# ML estimates for real and hypothetical materials

| compound | symmetry | functional | effective mass (holes) [m0] |
|---|---|---|---|
| rhombohedral GaMn<sub>7</sub>I<sub>7</sub>F<sub>45</sub> | R-3 | ML-r²SCAN | 26 |
| Bi2SbSe5 | C2/m | ML-r2SCAN+rVV10 | 0.6 |
| Ca2PtO4 | Pbam | ML-r²SCAN | 1.9 |
| monoclinic Cr<sub>2</sub>CaBa<sub>2</sub>F<sub>14</sub> | P2/c | ML-r2SCAN+U | 21 |
| cubic W<sub>3</sub>Sc<sub>2</sub>O<sub>12</sub> | P2<sub>1</sub>3 | ML-r²SCAN | 19 |
| monoclinic ordered Si<sub>0.9</sub>Sn<sub>0.1</sub>O<sub>2</sub> | C2/m | ML-r²SCAN | 5 |
| tetragonal IrNaTl<sub>2</sub>Cl<sub>6</sub> | I4/m | ML-r2SCAN+rVV10 | 3.2 |
| rhombohedral Cs<sub>2</sub>S | R-3c | ML-r2SCAN+rVV10 | 3.0 |
| triclinic Au<sub>2</sub>CuCl<sub>8</sub> | P-1 | ML-r2SCAN+rVV10 | 8 |
| Cs2K7InCu2Sb6 | Ibam | ML-r2SCAN+rVV10 | 1.9 |
| Cl3EuH13N3OSe15 | P-1, #2 | ML-r2SCAN+rVV10 | 5 |
| triclinic PbAg<sub>2</sub>SrSeS<sub>3</sub> | P1 | ML-r2SCAN+rVV10 | 0.4 |